Estimates for ideal, clean interfaces

formula; method; remark; result
Cs2GeF6(110) (Fm-3m) grown on SrCuAs(10-10) (P6_3/mmc); estimated r2SCAN+rVV10; -; separation work 0.52 J/m²
Au(111) on ZnAl2O4(001) (spinel structure); estimated r2SCAN+rVV10; this method failed a lab check: a work of adhesion's change between two substrates; ideal work of separation (W_sep) 0.78 J/m²
CoSi2(111) (Fm-3m) grown on TaTe2(20-1) (C2/m); estimated r2SCAN+rVV10; -; separation work 0.66 J/m²
Bi4Se3(0001) (R-3m) grown on TiSi2(010) (Fddd); estimated r2SCAN+rVV10; -; separation work 0.79 J/m²
Ni3P(100) (I-4) grown on GeO2(100) (P4_2/mnm); estimated r2SCAN+rVV10; this method failed a lab check: work of separation; separation work 1.48 J/m²
R-3m GaGeTe(0001) on Fm-3m TmN(100); estimated r2SCAN+rVV10; -; separation work 0.44 J/m²
CuZn(110) on SrF2(111) (fluorite structure); estimated r2SCAN+rVV10; this method failed a lab check: a work of adhesion's change between two substrates; ideal work of separation (W_sep) 0.39 J/m²
Ce(001) on Ta-ended TaN(10−11) (tungsten carbide structure); estimated r2SCAN+rVV10; this method has passed no lab check, and failed one on pairs that react; ideal work of separation (W_sep) 3.16 J/m²